## Rb2Bi2(TeO3)3F2 (Cm, #8), oxygen interstitial
ML-HSE06 results
remark: further charges may be stable
E(+/0) - E_VBM: 0.8 eV

## KS2O3 (Cc), Br on O's site
ML-HSE06 results
remark: further charges may be stable
E(+/0) - E_VBM: 2.2 eV